Estimates, from a fitted model

Columns: ML-estimated fundamental gap [eV]; ML-estimated Young's modulus [GPa]; ML-estimated heat of formation [eV/atom]
ZnCu₂Sn₀.₅₂Ge₀.₄₈Se₄ = 1.13 70 -0.47
TiSe₁.₄S₀.₆ = 0.25 59 -1.29
KZn2BBr1.8F0.2O3 = 5.99 34.5 -2.03
molybdenum tungsten telluride (Mo₀.₇₈W₀.₂₂Te₂) = 0.67 65 -0.27
B0.8O0.2 = 3.26 412 -0.89
Bi₂Sr₂S₃O₂ = 1.75 61 -1.65
manganese palladium bismuth telluride (Mn₀.₄Pd₀.₆Bi₂Te₄) = 0.11 41.7 -0.26
Cs₂Si₃Sb₂Te₁₀ = 1.10 21.4 -0.39
SrBaGeS₄ = 3.42 44.5 -1.68
lithium magnesium silicide (Li₂MgSi) = 0.96 83 -0.32
Sb(ClO3)3 = 4.91 22.7 -0.24
rubidium sodium sulfide (Rb₀.₂Na₁.₆S) = 2.82 40.4 -1.28
rubidium platinum bromide (Rb₂PtBr₆) = 1.81 17.8 -1.19
LiCu₃TiTe₃.₇₆S₀.₂₄ = 1.30 43.6 -0.54
Fe₄Cr₄Ti₂As₂O₁₃ = 0.93 175 -2.07
strontium indium selenide (SrIn₄Se₇) = 2.03 42.4 -0.92
Ga1.7Al0.3S3 = 3.27 65 -1.08
Al6In32Se21 = 0.88 42.1 -0.46
Ba₂As₂Se₃O₂ = 1.89 44.3 -1.62
Ti₂Li₆S₆O = 2.54 56 -1.68
barium strontium tin oxide (Ba₀.₉₃Sr₀.₀₇SnO₃) = 3.35 245 -2.59
TlBr0.98H0.02 = 2.82 22.0 -0.87
Cu1.62Ni0.38O (Pn-3m) = 2.33 33.7 -0.69
Te₃NiNb₂O₉ = 2.47 105 -1.78